Calculated results with some random noise added

1. θ-Al2O3, Hf on Al's site next to N on O's site: approximate HSE06 complex binding energy, Hf_Al(+1) + N_O(+1) → Hf_Al–N_O(+2) -0.85 eV
2. 4H-SiC, P at a site normally held by Si immediately neighbouring Ga substituting for Si: approximate HSE06 binding energy (positive if they attract) (Fermi level at the conduction band's bottom) 0.43 eV
3. monoclinic HfO2, 1NN complex of a single H interstitial with an extra H atom between lattice sites: approximate HSE06 defect-pair binding energy for H_i(-1) + H_i(-1) → H_i–H_i(-2) 0.29 eV
4. wurtzite GaN, Li_Ga-S_N complex: approximate HSE06 pair binding energy at total charge 0 1.28 eV
5. monoclinic ZrO2, Ti replacing a Zr atom next to an extra, interstitial O atom: approximate HSE06 (remark: the host may rearrange around Ti_Zr–O_i(-3)) binding energy (Fermi level at the conduction band's bottom) -0.02 eV